Estimated by a model fitted to DFT

{"compound": "crystalline InGaZnO4, with Ga and Zn ordered in rows", "system": "first-neighbour pair formed by Zn on the O sublattice and the Y-on-Zn substitution", "method": "ML-HSE06", "fixed-charge binding energy (q = 0) [eV]": 0.79}
{"compound": "wurtzite GaN", "system": "vacancy on the N sublattice with Ga at an interstitial site as its nearest neighbour", "method": "ML-estimated HSE06", "remark": "shallow levels aren't counted", "transition level above valence band (+3/+2) [eV]": 1.19}
{"compound": "wurtzite AlN", "space_group": "P63mc", "system": "single In atom replacing Al in the first coordination shell of one Si atom in place of a host N atom", "method": "surrogate HSE06", "remark": "shallow levels aren't counted", "position of the +4/+3 level above the VBM [eV]": 0.34}
{"compound": "diamond", "system": "substitutional Mo on the C site directly beside Sn on the C sublattice", "method": "estimated HSE06", "remark": "shallow levels aren't counted", "(0/-1) level measured from the valence band maximum [eV]": 4.29}
{"compound": "o-HfO2", "space_group": "Pca21", "system": "Ta at a site normally held by Hf adjacent to the C_Hf substitutional defect", "method": "ML-estimated HSE06", "remark": "shallow levels aren't counted", "transition level above valence band (-1/-2) [eV]": 4.79}
{"compound": "β-Ga2O3", "space_group": "C2/m", "system": "As_O-Y_Ga pair", "method": "estimated HSE06", "binding energy associated with As_O(-1) + Y_Ga(0) → As_O–Y_Ga(-1) [eV]": -0.3}
{"compound": "diamond cubic Si", "space_group": "Fd-3m", "system": "complex of a Be_Si substitution and a Cr atom occupying a Si site", "method": "ML-predicted HSE06", "remark": "shallow levels aren't counted", "0/-1 ionization level above the VBM [eV]": 0.93}
{"compound": "ZrO2", "system": "interstitial Al [+3], tetragonal", "method": "ML-estimated r2SCAN", "energy barrier for diffusion (excluding formation) [eV]": 2.14}
{"compound": "SiC", "space_group": "P63mc", "system": "interstitial Ta diffusion, 4H, charge +4", "method": "estimated r2SCAN", "migration barrier [eV]": 2.06}
{"compound": "ZnS", "system": "interstitial Mo atom carrying total charge +2, zinc-blende", "method": "ML-predicted r2SCAN", "kinetic barrier to long-range diffusion [eV]": 1.01}
{"compound": "β-Si3N4", "space_group": "P63/m", "system": "In on Si's site next to Sn on Si's site", "method": "ML-predicted HSE06", "binding energy (positive if they attract) (In_Si(+1) + Sn_Si(0) → In_Si–Sn_Si(+1)) [eV]": 0.01}
{"compound": "ZnTe", "space_group": "F-43m", "system": "interstitial Ge, q = +1, zinc-blende", "method": "surrogate r2SCAN", "long-range migration barrier [eV]": 0.57}
{"compound": "quartz-type GeO2", "system": "1NN complex of an interstitial Mn atom with Hf occupying one Ge site", "method": "ML-estimated HSE06", "association energy for Hf_Ge(0) + Mn_i(0) → Hf_Ge–Mn_i(0) [eV]": 0.42}
{"compound": "rhombohedral LaAlO3", "space_group": "R-3c", "system": "B_Al-V_Al pair", "method": "ML-HSE06", "Fermi-level-dependent binding energy at the valence band's top [eV]": -0.14}
{"compound": "h-BN", "space_group": "P63/mmc", "system": "complex of Cd substituting for B and a Cd atom occupying a B site", "method": "ML-predicted HSE06", "defect-pair binding energy for Cd_B(-1) + Cd_B(-1) → Cd_B–Cd_B(-2) [eV]": -0.97}
{"compound": "alpha-quartz SiO2", "space_group": "P3221", "system": "C on O's site next to Ca on Si's site", "method": "ML-predicted HSE06", "defect-pair binding energy for C_O(-1) + Ca_Si(-2) → C_O–Ca_Si(-3) [eV]": -1.5}